Surrogate-model predictions

| crystal | theory | remark | result |
|---|---|---|---|
| LaCu₂(0001) (P6/mmm)/zinc sulfide (101̄0) (P6₃mc) [4H polytype] interface | ML-r2SCAN+rVV10 | this method failed a lab check: work of separation | separation work 1.44 J/m^2 |
| tungsten carbide (112̄0) (P6̄m2)/germanium dioxide (101̄1) (P3₁21) interface | ML-r2SCAN+rVV10 | this method failed a lab check: work of separation | separation work 2.45 J/m^2 |
| Y₄C₅(010) (Pbam)/dinickel germanide (001) (Pnma) interface | ML-r2SCAN+rVV10 | - | separation work 3.88 J/m^2 |
| sodium(110) on carbon(0001) (graphite structure) | ML-r2SCAN+rVV10 | this method failed its lab check | ideal work of separation (W_sep) 0.42 J/m^2 |
| yttrium disilicide (101̄0) (P6/mmm)/AlInP₂(100) (P4̄m2) [zincblende (110)] interface | ML-r2SCAN+rVV10 | this method failed a lab check: work of separation | separation work 0.95 J/m^2 |
| scandium digermanide (021) (Cmcm)/calcium(110) (Fm3̄m) interface | ML-r2SCAN+rVV10 | - | separation work 2.12 J/m^2 |
| Ti₃O(101̄0) (P3̄1c)/VIr₃(110) (Pm3̄m) interface | ML-r2SCAN+rVV10 | - | separation work 5.23 J/m^2 |
| cobalt distannide (101) (I4/mcm)/Nb₃Si(100) (P4₂/n) interface | ML-r2SCAN+rVV10 | - | separation work 2.56 J/m^2 |
| iron platinum (100) (P4/mmm)/Pm(0001) (P6₃/mmc) interface | ML-r2SCAN+rVV10 | - | separation work 4.32 J/m^2 |
| tantalum nitride (100) (Fm3̄m)/iron diarsenide (101) (Pnnm) interface | ML-r2SCAN+rVV10 | this method failed a lab check: work of separation | separation work 2.6 J/m^2 |
| GeAsSe(001) (Pnna)/Ba₂ZnSb₂(010) (Ibam) interface | ML-r2SCAN+rVV10 | - | separation work 0.52 J/m^2 |
| calcium(111) (Fm3̄m)/ZrW₂(111) (Fd3̄m) interface | ML-r2SCAN+rVV10 | - | separation work 2.43 J/m^2 |
| rhenium(0001) (P6₃/mmc)/copper indium sulfide (103) (I4̄2d) interface | ML-r2SCAN+rVV10 | this method failed a lab check: work of separation | separation work 2.76 J/m^2 |
| iron palladium (001) (P4/mmm)/thorium monotelluride (111) (Pm3̄m) interface | ML-r2SCAN+rVV10 | - | separation work 3.3 J/m^2 |
| R32 Ni3Se2(01-12) on I-43d Y2C3(110) | ML-r2SCAN+rVV10 | - | separation work 2.11 J/m^2 |
| molybdenum disilicide (110) (I4/mmm)/silver thiophosphate (010) (Pmn2₁) interface | ML-r2SCAN+rVV10 | this method failed a lab check: work of separation | separation work 1.28 J/m^2 |